Estimates from a network trained on simulations for materials that may not exist:

crystal & space group & theory & visible light transmittance of a 10 nm film [%] \\
\hline
Zr2NiGa7 & I41md & ML-r2SCAN & 16.0 \\
Y$_{2}$Zr$_{2}$InGe$_{5}$B$_{2}$ & P4/nmm & ML-r2SCAN & 20.5 \\
Y$_{2}$Ir$_{3}$Si & R-3m & ML-r2SCAN & 21.7 \\
Pr$_{2}$Er$_{4}$Mg$_{3}$Si$_{4}$Ge$_{2}$ & P6$_{3}$/mmc & ML-r2SCAN & 24.2 \\